Properties predicted by machine learning for known or invented materials.

ML-r2SCAN with hybrid band edges run on ML MoTe2 covered by a-Ga0.6Y0.4O1.29N0.14 (remark: a learned potential made the glass; this method failed a lab check) finished: conduction band offset (barrier for electrons) = 1.2 eV
ML-r2SCAN run on monoclinic Ti8O2N3 [C2/m, monoclinic], (111)-oriented surface finished: surface energy = 2.0 J m⁻²
ML-r2SCAN run on Ag2SnF6 [P42/mnm] (remark: without LO-TO splitting) finished: highest Γ-point phonon frequency = 565 cm^-1
ML-r2SCAN+rVV10 run on rhombohedral MgGaSbS [R3m, rhombohedral], at a temperature of 300 K finished: κ_lat without phonon-isotope scattering = 15 W m⁻¹ K⁻¹
ML-r2SCAN run on hexagonal Sr(N3)F [P-6m2, hexagonal] finished: effective mass of electrons = 1.1 mₑ
ML-r2SCAN run on trigonal NiRhSn2 [P-3m1, trigonal] finished: modulus of rigidity = 53 GPa
ML-r2SCAN run on Ca2Sc49Zn3Pd23 [R32] finished: electron-phonon resistivity at 300 K = 174 uOhm cm
an ML model of a dielectric-dependent hybrid + SOC run on Sr0.5Pb0.5TiO3/NaSbO3 heterojunction on La0.5Bi0.5GaO3(001) (remark: this method failed a lab check) finished: CBO (NaSbO3 − Sr0.5Pb0.5TiO3) = -1.1 eV
ML-r2SCAN with HSE06 band edges run on monoclinic La4Nb2SnO13 [C2/c, monoclinic], lanthanum vacancy (remark: further charges may be stable) finished: acceptor ionization energy (-1/0) = 1.4 eV
ML-r2SCAN run on monoclinic Fe6BP [C2, monoclinic], one iron and one phosphorus atom with their lattice sites swapped, charge: 0 finished: antisite pair formation energy (nearby sites) = 1.3 eV
ML-HSE06 run on Ba2(HF2)(PF6)F2 [P-1] finished: predicted energy band gap = 9.1 eV
ML-r2SCANh run on MgTi3O [Cmcm] finished: ΔEf = -1.1 eV per atom
ML-r2SCAN run on orthorhombic CeZr2Pb [Cmcm, orthorhombic], (130)-oriented surface finished: vacuum work function = 3.5 eV
ML-HSE06 + SOC run on AlP/In0.3125Al0.5Ga0.1875P heterojunction on GaAs(001) (remark: this method failed a lab check) finished: CBO (In0.3125Al0.5Ga0.1875P − AlP) = 0.4 eV
ML-r2SCAN run on La11MgCu4Ag5Ir [R3m], (11-20) surface finished: vacuum work function = 2.9 eV
ML-r2SCAN run on ZrIn electrode on a-ZrO2 (remark: a learned potential made the glass) finished: work of adhesion Wad for rigid separation = 2.1 J m⁻²
ML-r2SCAN run on PdSi on 4H-SiC(0001) finished: interfacial energy per unit area (γ_int) = 1.6 J m⁻²
ML-r2SCAN run on orthorhombic Mg3SbP [Pnma, orthorhombic] finished: effective mass of electrons = 0.3 mₑ
ML-RPBE run on rhombohedral Ga2AuAl4 [R-3m, rhombohedral], (10-11)-oriented surface finished: CH3 adsorption energy (RPBE) = 0.6 eV
ML-r2SCAN+rVV10 run on glassy 52.8Ta2O5·35.2SiO2·7.2Al2O3·4.8ZrO2 (remark: a learned potential made the glass) finished: Young's modulus E = 83 GPa
ML-r2SCAN run on trigonal LaZrNi2P2 [P-3m1, trigonal] finished: predicted energy band gap = 0.0 eV
ML-r2SCAN run on rhombohedral La2TiIn6Ni8As2Ir12 [R-3m, rhombohedral] finished: ħω_p = 2.4 eV
ML-r2SCAN run on tetragonal Ti5B6 [I41/amd, tetragonal], (114)-oriented surface finished: surface energy = 3.1 J m⁻²
ML-PBEsol run on monoclinic Ca2Mg6Th2Sc2C15 [P2/m, monoclinic] finished: predicted energy band gap = 0.0 eV
ML-r2SCAN+rVV10 run on SrCaBr4 [P2/m], (102) surface finished: IP = 7.1 eV
ML-HSE06 on a learned potential's paths run on cubic NaTlMg6S8 [Fm-3m, cubic], S_i diffusion, path: the easiest finished: migration energy = 0.5 eV
ML-r2SCAN+rVV10 with HSE06 band edges run on Li(110) on top of Sn-terminated CaSnO3(010) finished: Ec − EF at the interface = 0.2 eV
ML-r2SCAN run on triclinic Na2W2O7 [P-1, triclinic] finished: effective mass of electrons = 6 mₑ
ML-r2SCAN run on triclinic Tb2AlCrNi4Ir2 [P-1, triclinic] finished: modulus of rigidity = 64 GPa
ML-r2SCAN run on Ni3Mn electrode on a-HfO2 (remark: a learned potential made the glass) finished: work of adhesion Wad for rigid separation = 1.9 J m⁻²
ML-r2SCAN run on amorphous Si60B40 oxynitride with 10% N (remark: a learned potential made the glass) finished: static dielectric constant ε0 = 3.9
ML-r2SCAN run on orthorhombic SrAg2SnO4 [I222, orthorhombic] finished: effective mass of electrons = 0.4 mₑ